README: all listed values are machine-learned estimates of what the stated method would give and should not be cited as calculations or measurements. Some random noise has been added.

For a single S atom replacing Ge sitting between the Hf film and the Ge(110) surface (remark: an idealized interface), we find the surrogate r2SCAN interfacial segregation energy to be -3.2 eV.
Result for rutile-type IrO2(100) covered first with 14.2 B atoms per square nanometre and then with AgMg(110) (remark: this method has passed no lab check, and failed one on pairs that react), surrogate r2SCAN+rVV10 level, relaxed separation work (lower of the values for leaving the impurity on the film or on the substrate): 2.8 J/m².
We consider TiN(001) bonded to Nb2O5(111) (B-type pentoxide structure) with C at a coverage of 0.45 ML in between (remark: not checked against measurements), for which the surrogate r2SCAN relaxed work of separation is 0.2 J/m2.
Applied to the first-neighbour pair formed by As on the In sublattice and a single Mo interstitial in InP (F-43m), surrogate HSE06 gives the binding energy (cost of moving the two defects far apart, all species neutral) as 1.9 eV.
Entry for an overlayer of Au(111) on scheelite-type BaWO4(001) with B at 7.4 atoms per nm² at the buried interface (remark: not checked against measurements): surrogate r2SCAN relaxed film-substrate work of separation = 0.91 J/m².
When a single Pd interstitial where EuSi2 meets SiGe(001) (remark: an idealized interface) is treated with surrogate r2SCAN, the interface segregation energy is about -1.9 eV.
Q: What is the surrogate HSE06 interstitial trapping energy for the defect in silicon made by adding interstitial Zn to a dopant-vacancy complex of composition Sn2V (remark: all defects neutral)? A: 3.8 eV.
Estimated binding energy (drop in energy from two distant neutral defects to one neutral pair) for B occupying one Al site next to Cl on the N sublattice in wurtzite AlN (surrogate HSE06): 2.9 eV.
Result for Au2Ga (relaxed from COD 1510410) on Si(110) with a single W interstitial at the interface (remark: an idealized interface), surrogate r2SCAN level, segregation energy: -1.6 eV.
Note that the surrogate HSE06 binding energy (neutral pair relative to its separate neutral parts, positive if bound) for Cr on the Ge sublattice with S substituting for O as its nearest neighbour in rutile GeO2 is 0.78 eV.
Within surrogate HSE06, the defect-pair binding energy (all species neutral, positive for attraction) for the nearest-neighbour pair of substitutional Hf on the Ge site and an interstitial W atom in germanium comes to about 1.43 eV.
We consider Zr occupying one Mo site adjacent to interstitial Fe in bulk 2H-MoS2, for which the surrogate HSE06 defect binding energy (pair and separate parts all uncharged, positive means bound) is 1.43 eV.
Entry for the 1NN complex of a single Mn interstitial with Mn substituting for Si in SiGe, ordered as zinc blende (the real alloy is random): surrogate HSE06 defect-pair binding energy (all species neutral, positive for attraction) = 2.5 eV.
Here the pair binding energy (energy of the isolated neutral defects minus that of the neutral pair) for an interstitial Au atom and a single Ta interstitial in adjacent positions in the rutile SnO2 lattice is given by surrogate HSE06 as 1.19 eV.
The surrogate HSE06 result for the pairing energy (isolated neutral defects minus neutral pair, positive if bound) of Zr occupying one Si site adjacent to a monovacancy in Si is 3.33 eV.
The segregation energy per atom (most stable interface position minus a position inside the semiconductor) for substitutional C on the Si site in the interfacial region of RhBi/Si(001) (remark: an idealized interface), according to surrogate r2SCAN, is about -0.07 eV.
If surrogate r2SCAN+rVV10 is used for Rh(001) in contact with corundum-type Ga2O3(11-20) across an interface containing C at a dose of 2.6e14 cm^-2 (remark: this method failed a lab check: a work of adhesion's change between two substrates), the resulting impurity-modified work of separation is 1.9 J/m2.
Result for bixbyite-type In2O3(110) covered first with an amount of B equivalent to 0.56 ML and then with Au(001) (remark: not checked against measurements), surrogate r2SCAN level, relaxed work of separation: 1.05 J/m2.
